Estimates, from a fitted model

For each compound: ML-estimated band gap [eV]; ML-estimated melting point [K]
Hg2.85Cd0.15Bi2S2Cl8 is 3.23 670
Ag6.8K1.2SnS6 [Pmn2_1] is 1.50 1005
F1 In1 Pb1 S1 is 1.15 933
Al2 Bi2 H15 Tb1 is 2.52 533
Ba2 Ce1 Se6 Ti1 is 0.63 1573
BiSnSe3 is 0.54 926
Fe1 In2 Mg1 S5 is 1.61 1363
Mn0.8Co0.2PS3 is 2.52 1093